Calculated results with some random noise added

Calculations on C(B)-O(N) in hexagonal BN with approximate HSE06 hybrid DFT yield a transition level above valence band (+2/+1) of 2.14 eV.

With approximate HSE06 hybrid DFT, we obtain for Zn on Ga's site next to interstitial H in InGaZnO4 in P2/m (an ordered alloy) a transition level above valence band (+1/0) of 0.57 eV.

With approximate HSE06 hybrid DFT, we obtain for Mg(Sc)-Va(Sc) in cubic Sc₂O₃ in Ia3̄ (remark: Mg_Sc–v_Sc(+1) can rearrange into a lower defect; the host may rearrange around Mg_Sc–v_Sc(+1)) a transition level above valence band (+1/0) of 0.9 eV.

Calculations on Mg(Hf)-Va(O) in ferroelectric orthorhombic HfO₂ with approximate HSE06 hybrid DFT yield a transition level above valence band (-2/-4) of 4.84 eV.

Calculations on C on Si's site next to interstitial Na in alpha-quartz SiO2 in P3221 with approximate HSE06 hybrid DFT (remark: the host may rearrange around C_Si–Na_i(-1); C_Si–Na_i can rearrange into a lower defect) yield a transition level above valence band (0/-1) of 6.01 eV.

With approximate HSE06 hybrid DFT, we obtain for Al(Zn)-Sn(Zn) in wurtzite ZnO in P6₃mc a transition level above valence band (+3/+1) of 2.06 eV.

Calculations on N(O)-S(O) in monoclinic Ga₂O₃ with approximate HSE06 hybrid DFT (remark: N_O–S_O(+5) may not be converged; the host may rearrange around N_O–S_O(+5)) yield a transition level above valence band (+5/+3) of 1.16 eV.

Calculations on Sr(Hf)-Hᵢ in ordered Hf₀.₅Zr₀.₅O₂ in Pc (an ordered alloy) with approximate HSE06 hybrid DFT (remark: the host may rearrange around Sr_Hf–H_i(+1)) yield a transition level above valence band (+1/-1) of 1.66 eV.

With approximate HSE06 hybrid DFT, we obtain for Mg(Si)-Hᵢ in beta-Si₃N₄ in P6₃/m a transition level above valence band (0/-1) of 1.05 eV.

Calculations on S on N's site next to a vacancy of Al in wurtzite AlN in P63mc with approximate HSE06 hybrid DFT (remark: S_N–v_Al can rearrange into a lower defect) yield a transition level above valence band (+1/0) of 1.03 eV.

With approximate HSE06 hybrid DFT, we obtain for the point defect Ca(Y) in bixbyite Y₂O₃ (remark: the host may rearrange around Ca_Y(+1)) a transition level above valence band (+1/0) of 0.35 eV.